Values estimated by a neural network for known or invented materials

When Nb2Al2ZnPd2O13 in Fmmm (at 300 kelvin) is calculated with ML-r²SCAN, the phonon thermal conductivity is 7.6 W/mK.